Machine-learning estimates, not calculations

We ran estimated r²SCAN+rVV10 on a Nd(0001)/monoclinic MoO2(10-1) junction and found that its work of separation is 3.14 J/m².
We ran estimated r²SCAN+rVV10 on a DyH2(110)/PtIn2(110) junction and found that its work of separation is 1.63 J/m².
We ran estimated r²SCAN+rVV10 on NiAl(110)/HfSi2(111) (C49 structure) (remark: this method has passed no lab check, and failed one on pairs that react) and found that its work of separation is 2.61 J/m².
When a Cu2HgSiSe4(010)/Bi2O2Se(101) junction is calculated with estimated r²SCAN+rVV10, the work of separation is 0.4 J/m².
When I4/mmm MoSi2(110) on Fm-3m CdO(100) is calculated with estimated r²SCAN+rVV10 (remark: this method failed a lab check: work of separation), the work of separation is 1.59 J/m².
When a CuAu3(110)/XeF4(10-2) junction is calculated with estimated r²SCAN+rVV10 (remark: this method failed a lab check: work of separation), the work of separation is 1.96 J/m².
When an YIr2(111)/Ta2AlC(0001) junction is calculated with estimated r²SCAN+rVV10, the work of separation is 4.63 J/m².
We ran estimated r²SCAN+rVV10 on Pm-3m FeRh(110) on P63/mmc NiAs(10-10) and found that its work of separation is 2.67 J/m².
We ran estimated r²SCAN+rVV10 on a Co2FeAl(110)/YPd3(100) junction and found that its work of separation is 3.62 J/m².
When a BiTaO4(010)/MgPSe3(0001) junction is calculated with estimated r²SCAN+rVV10, the work of separation is 0.25 J/m².
We ran estimated r²SCAN+rVV10 on a TbZn(110)/CaZn2As2(0001) junction (remark: this method failed a lab check: work of separation) and found that its work of separation is 1.73 J/m².
We ran estimated r²SCAN+rVV10 on F-43m BAs(110) on R-3m Ba2PCl(0001) and found that its work of separation is 0.6 J/m².
When an Ir(111)/monoclinic MoO2(10-1) junction is calculated with estimated r²SCAN+rVV10, the work of separation is 2.49 J/m².
When Ag(001)/VN(001) (rock salt structure) is calculated with estimated r²SCAN+rVV10 (remark: this method has passed no lab check, and failed one on pairs that react), the work of separation is 1.4 J/m².
When a TaSe3(001)/AlWO4(20-1) junction is calculated with estimated r²SCAN+rVV10 (remark: this method failed a lab check: work of separation), the work of separation is 0.33 J/m².
We ran estimated r²SCAN+rVV10 on a TiNiSn(110)/MgAl2O4(110) junction and found that its work of separation is 2.02 J/m².
We ran estimated r²SCAN+rVV10 on a hexagonal MoTe2(0001)/BaZrO3(100) junction and found that its work of separation is 0.48 J/m².
When P4/mmm NbRu(110) on Fm-3m NiSi2(111) is calculated with estimated r²SCAN+rVV10, the work of separation is 3.91 J/m².
We ran estimated r²SCAN+rVV10 on a CdO(100)/BaS(100) junction and found that its work of separation is 0.67 J/m².
When a cubic La2O3(110)/AlP(110) junction is calculated with estimated r²SCAN+rVV10, the work of separation is 1.97 J/m².
We ran estimated r²SCAN+rVV10 on a ZrN(100)/Sr2Sn(100) junction (remark: this method failed a lab check: work of separation) and found that its work of separation is 0.85 J/m².
We ran estimated r²SCAN+rVV10 on a TiH2(101)/TaN(11-20) (P-62m) junction and found that its work of separation is 2.88 J/m².
We ran estimated r²SCAN+rVV10 on a Zr5Al3C(0001)/RbTbSe2(0001) junction (remark: this method failed a lab check: work of separation) and found that its work of separation is 0.49 J/m².
We ran estimated r²SCAN+rVV10 on a CaHBr(001)/MnO2(100) junction and found that its work of separation is 0.31 J/m².
When P21/m MoTe2(001) on P63mc KSnAs(10-10) is calculated with estimated r²SCAN+rVV10 (remark: this method failed a lab check: work of separation), the work of separation is 0.45 J/m².
We ran estimated r²SCAN+rVV10 on a TaSe3(001)/CoB(110) junction and found that its work of separation is 1.67 J/m².
When a La2BiO2(101)/Sr2SnS4(100) junction is calculated with estimated r²SCAN+rVV10 (remark: this method failed a lab check: work of separation), the work of separation is 0.88 J/m².
We ran estimated r²SCAN+rVV10 on P42/mnm RuO2(110) on P4/mmm NbIr(100) and found that its work of separation is 4.58 J/m².
When a SrNb4O6(001)/PbS(110) junction is calculated with estimated r²SCAN+rVV10 (remark: this method failed a lab check: work of separation), the work of separation is 0.93 J/m².
We ran estimated r²SCAN+rVV10 on Co(0001) on B-ended ZrB2(0001) (aluminium diboride structure) (remark: this method has passed no lab check, and failed one on pairs that react) and found that its work of separation is 5.27 J/m².
When a Sr2Nb5O9(001)/Ta2B(211) junction is calculated with estimated r²SCAN+rVV10, the work of separation is 2.28 J/m².
We ran estimated r²SCAN+rVV10 on a PdCu3(110)/TiTc(100) junction and found that its work of separation is 3.82 J/m².